Estimates for ideal, clean interfaces

formula; functional; remark; W_sep [J/m²]
Ru2B3(10-11) on top of Er(10-10); estimated r2SCAN+rVV10; -; 4.19
FeNi(100) on top of CaH2(001); estimated r2SCAN+rVV10; this method failed a lab check: work of separation; 1.76
V3Sn(100) on top of Cu6Sn5(100); estimated r2SCAN+rVV10; -; 2.93
SiS2(010) on top of SnO2(100); estimated r2SCAN+rVV10; -; 0.26